# Predictions of a model fitted to DFT for materials that may not exist (not first-principles results)

[ML-r²SCAN] Pt2Cu in #63: Drude plasma energy ħΩ_p = 5.28 eV